* BaSnS2 in R-3m, (0001) facet: ML-r2SCAN ionisation energy 4.65 eV
* Rb2Sr2MnAu6 in Cmcm: ML-r2SCAN plasma frequency ωp 2.62 eV
* LaGaO3 (lanthanum gallium oxide) in R-3c, oxygen-site fluorine (FO): ML-r²SCAN with HSE06 band edges (remark: further charges may be stable) (1+/0) donor level above the valence band 5.36 eV
* amorphous Ge41Sb14Se45 (at.%): ML-r²SCAN+rVV10 (remark: a learned potential made the glass) dens. 4.99 g/cm^3
* YNbGe9Te4 in Cm: ML-r²SCAN+rVV10 estimated energy gap 0.00 eV
* amorphous Hf71Zr18Al11 oxide: ML-r2SCAN (remark: a learned potential made the glass) static relative permittivity εr 19.1
* Sc7C6 in I-4m2: ML-r2SCAN estimated energy gap 0.00 eV
* amorphous Al0.69Zn0.16Ta0.15O1.389N0.121: ML-r2SCAN (remark: a learned potential made the glass) per-atom formation energy -2.77 eV per atom
* La3CuSnSe7 in P6_3, tin-site cobalt (CoSn), in the growth environment that most promotes this defect: ML-r²SCAN+rVV10 with HSE06 band edges (remark: further charges may be stable) defect formation energy at mid-gap 0.60 eV
* CaSnO3/BaxCa1−xSnO3 (x = 0.5), strained to Ba0.5Pb0.5Zr0.5Sn0.5O3 (001): an ML model of a dielectric-dependent hybrid+SOC (remark: this method failed a lab check) valence band offset of CaSnO3 with respect to Ba0.5Ca0.5SnO3 0.00 eV
* amorphous Si0.39Ti0.29Sc0.22Al0.1O1.577N0.175: ML-r2SCAN (remark: a learned potential made the glass) per-atom formation energy -2.93 eV per atom
* YBi11W4Te4O42 in P1: ML-r²SCAN+U hole eff. mass 4.6 m_e
* MgH2(100) with a WSi2(001) overlayer: ML-r²SCAN+rVV10 with HSE06 band edges (remark: this method failed a lab check) n-SBH 1.58 eV
* Pb2ZrTiO6(100) [perovskite (110)] with a monoclinic HfZrO4(10-2) [ferroelectric hafnia (210)] overlayer: ML-r²SCAN+rVV10 with HSE06 band edges valence band offset of HfZrO4 with respect to Pb2ZrTiO6 -0.98 eV
* FeSiO3(OH) in P2_1/c, absolute temperature 300 K: ML-r2SCAN lattice thermal conductivity κ_pure of isotopically pure material 9.7 W m⁻¹ K⁻¹
* MnIr5Ga4 in P4/mmm: ML-r2SCAN estimated energy gap 0.00 eV